H8C17N5O6F19 (space group P4_2/m) by ML-r²SCAN+rVV10 shifted to the HSE06 gap -> optical anisotropy Δn (589 nm) 0.141
Ca3MnFe2(CO3)6 (space group P-1) by ML-r²SCAN+U -> κ_ph,min 1.47 W/m·K